{"formula": "Ba2TiSiN4", "sg": "Pca21", "case": "C on N's site, in the growth that favours it most", "xc": "ML-r²SCAN with HSE06 band edges", "remark": "further charges may be stable", "formation energy with the Fermi level at midgap [eV]": 1.43}
{"formula": "PtSi/H-terminated diamond (001) Schottky contact", "xc": "ML-r²SCAN with HSE06 band edges", "remark": "this method failed a lab check", "barrier height ΦBn [eV]": 4.90}
{"formula": "TlBr (110) covered by Pt3Si (10-1)", "xc": "ML-r²SCAN+rVV10 with HSE06 band edges", "remark": "this method failed a lab check", "barrier height ΦBn [eV]": 0.53}
{"formula": "BaCdAs2O7", "sg": "P-1", "case": "Ge on As's site", "xc": "ML-r²SCAN with HSE06 band edges", "remark": "further charges may be stable", "transition level ε(0/-) measured from the VBM [eV]": 1.49}
{"formula": "amorphous B85H15 at 1.372 g/cm³", "xc": "ML-r²SCAN+rVV10", "remark": "a learned potential made the glass", "E [GPa]": 91}
{"formula": "KLi2AgBr4", "sg": "R-3", "xc": "ML-r²SCAN+rVV10", "predicted band gap [eV]": 3.46}
{"formula": "MgWO4", "sg": "P2/c, monoclinic", "xc": "ML-DFT-r2SCAN", "mean linear CTE at 300 K [ppm/K]": 7.4}
{"formula": "LiEu(C2O4)(SO3)·3H2O", "sg": "P-1, triclinic", "case": "(01-1) slab, from the bulk band edges", "xc": "ML-r²SCAN+rVV10", "E_vac − E_VBM [eV]": 6.55}
{"formula": "FSb2", "sg": "P4/nmm, tetragonal", "xc": "ML-r²SCAN+rVV10", "bulk modulus B0 [GPa]": 42.2}
{"formula": "BaGd2PtO5", "sg": "P4/mbm, tetragonal", "xc": "ML-r²SCAN and HSE06", "total (electronic + ionic) dielectric constant": 24.5}
{"formula": "HfMn2FeNiB7", "sg": "Cmm2, orthorhombic", "xc": "ML-r²SCAN+rVV10", "predicted band gap [eV]": 0.00}
{"formula": "lithium in iridium at 550 K", "xc": "ML-DFT-r2SCAN", "free energy of solute segregation to grain boundaries [eV]": -0.38}